Estimated by a model fitted to DFT

At the ML-predicted r2SCAN+rVV10 level, Cmce CoGe2(201) on P63/mmc WS2(0001) (remark: this method failed a lab check: work of separation) shows a W_sep of 0.57 J/m^2. According to ML-predicted r2SCAN+rVV10, an orthorhombic BaMgF4 (010)/cubic Sc4C3 (110) junction has a W_sep of 1.22 J/m^2. According to ML-predicted r2SCAN+rVV10, R-3m Sb2Te3(0001) on C2221 Y3TaO7(110) has a W_sep of 0.36 J/m^2. According to ML-predicted r2SCAN+rVV10, the Zn (0001)–CaWO4 (112) (scheelite structure) interface (remark: this method failed a lab check: a work of adhesion's change between two substrates) has a W_sep of 0.41 J/m^2. According to ML-predicted r2SCAN+rVV10, Nb(110) on SiC(110) (zinc blende structure) (remark: this method failed its lab check) has a W_sep of 3.94 J/m^2. At the ML-predicted r2SCAN+rVV10 level, I4/m Hf5Te4(100) on Fm-3m Co2MnSn(111) shows a W_sep of 2.44 J/m^2. At the ML-predicted r2SCAN+rVV10 level, P-3m1 PtTe2(0001) on Pnma SrGd2O4(001) (remark: this method failed a lab check: work of separation) shows a W_sep of 0.47 J/m^2. According to ML-predicted r2SCAN+rVV10, R-3m RbNdS2(10-14) on Pm-3m BaZrO3(110) has a W_sep of 0.8 J/m^2. According to ML-predicted r2SCAN+rVV10, a TiAl3-type NbGa3 (001)/trigonal Sb2Te (0001) junction has a W_sep of 1.21 J/m^2. According to ML-predicted r2SCAN+rVV10, a hexagonal WC (10-10)/CsCl-type PrMg (100) junction has a W_sep of 3.87 J/m^2. According to ML-predicted r2SCAN+rVV10, a monoclinic Ba2ZnO3 (001)/tetragonal Pb2ZrTiO6 (110) [perovskite (100)] junction has a W_sep of 2.02 J/m^2. According to ML-predicted r2SCAN+rVV10, a hexagonal ZnS (10-10) [4H polytype]/orthorhombic K2Se3 (110) junction has a W_sep of 0.42 J/m^2. At the ML-predicted r2SCAN+rVV10 level, the Ag (111)–BN (0001) (layered boron nitride structure) interface (remark: this method failed its lab check) shows a W_sep of 0.45 J/m^2. According to ML-predicted r2SCAN+rVV10, a cubic MgAu (110)/monoclinic SrAl4O7 (001) junction (remark: this method failed a lab check: work of separation) has a W_sep of 1.42 J/m^2. At the ML-predicted r2SCAN+rVV10 level, the Nb (110)–NaF (001) (rock salt structure) interface (remark: this method failed a lab check: a work of adhesion's change between two substrates) shows a W_sep of 0.45 J/m^2. At the ML-predicted r2SCAN+rVV10 level, Cmcm ZrSi2(021) on I41md TaP(103) shows a W_sep of 2.01 J/m^2.